ML-DFT (PBEsol) predicts that CoRu$_2$ (space group Cmcm) has a modulus of rigidity of 166 GPa.
ML-r2SCAN+rVV10 predicts that Ca2TiNbO6 (space group P42) has a modulus of rigidity of 91 GPa.